Surrogate-model predictions

Nb(110) bonded to quartz-type SiO2(0001); ML-r²SCAN+rVV10 (remark: this method failed a lab check: a work of adhesion's change between two substrates); ideal work of separation: 0.3 J m-2
NbAs(001) on a TbAs(100) substrate; ML-r²SCAN+rVV10; ideal work of separation: 2.3 J m-2
La2BiO2(103) on a RbTmS2(10-14) substrate; ML-r²SCAN+rVV10 (remark: this method failed a lab check: work of separation); ideal work of separation: 1.2 J m-2
Pmmn TaNi3(100) on P4/mmm FeNi(101); ML-r²SCAN+rVV10; ideal work of separation: 5.1 J m-2
P63/mmc Hf(10-10) on I4/mmm WSi2(110); ML-r²SCAN+rVV10; ideal work of separation: 4.1 J m-2
YNbO4(010) on a trigonal La2O3(0001) substrate; ML-r²SCAN+rVV10; ideal work of separation: 1.3 J m-2
YIr2(110) on a Rh(110) substrate; ML-r²SCAN+rVV10; ideal work of separation: 5.2 J m-2
Ta2Se3(10-1) on a Th(100) substrate; ML-r²SCAN+rVV10; ideal work of separation: 1.7 J m-2
HfRu(110) on a LaScO3(100) substrate; ML-r²SCAN+rVV10 (remark: this method failed a lab check: work of separation); ideal work of separation: 2.3 J m-2
P213 PtAl(110) on P63/mmc Os(0001); ML-r²SCAN+rVV10; ideal work of separation: 3.8 J m-2
NdSe(100) on an AgGaS2(101) substrate; ML-r²SCAN+rVV10 (remark: this method failed a lab check: work of separation); ideal work of separation: 1.3 J m-2
RbLaSe2(10-14) on a ZnTe(110) substrate; ML-r²SCAN+rVV10; ideal work of separation: 0.4 J m-2
PrOBr(001) on a ZnTe(110) substrate; ML-r²SCAN+rVV10; ideal work of separation: 0.2 J m-2
Si3Ge(112) [diamond structure (110)] on a SrNb2O6(010) substrate; ML-r²SCAN+rVV10; ideal work of separation: 1.3 J m-2
Cu(111) on a FeGa3(101) substrate; ML-r²SCAN+rVV10 (remark: this method failed a lab check: work of separation); ideal work of separation: 2.7 J m-2
Ru(0001) bonded to TiB(101); ML-r²SCAN+rVV10 (remark: this method has passed no lab check, and failed one on pairs that react); ideal work of separation: 4.6 J m-2